Every entry in this file is a machine-learned estimate of what the listed functional would return, not a calculated or measured result. Some random noise has been added.

Note that the ML-predicted r2SCAN impurity-modified work of separation for zinc blende-structured SiC (110) covered first with F at an areal density of 4.7 nm^-2 and then with TiN (001) (remark: not checked against measurements) is 0.9 J/m^2.
For the silver–hafnium complex (Ag_Ge–Hf_i) in Ge (germanium), ML-predicted HSE06 gives the binding energy for neutral defects (energy cost of separating the pair) as 2.17 eV.
As for the Zr_Ge-Hf_i complex in diamond-cubic germanium (Fd-3m, No. 227), the association energy (neutral pair from neutral constituents, positive means attraction) with ML-predicted HSE06 comes out at 2.0 eV.
Checked the ML-predicted r2SCAN interfacial segregation energy for the Al$_{0.7}$Ca$_{0.3}$O$_{1.35}$/SiGe$_3$ (001) interface with a single Ti interstitial (remark: an idealized interface; a learned potential made the glass) and got about -4.60 eV.
For the defect in diamond-cubic germanium made by adding one Li atom in an interstitial position to a vacancy whose nearest neighbours include two Sb, the ML-predicted HSE06 trapping energy (energy released when the neutral cluster binds one more neutral interstitial) is about 1.3 eV.
Method: ML-predicted r2SCAN; property: interfacial work of separation; structure: SrSnO$_3$ (001) covered first with 0.86 ML of S and then with Pd (111) (remark: not checked against measurements); value: about 0.2 J/m^2.
The short answer is that the ML-predicted r2SCAN relaxed work of separation (cost per unit area of detaching the film, with the impurity on the more favourable face) for the Sn (100)/Pd$_2$Si (11$\bar{2}$1) interface after the addition of 2.8 atoms of Mg per square nanometre (remark: not checked against measurements) is 1.2 J/m^2.
This section concerns the Co-Mn pair (Co_i–Mn_i) in zinc-blende boron arsenide, whose pair binding energy (energy released on pairing) for neutral pair from neutral constituents in ML-predicted HSE06 is 1.64 eV.
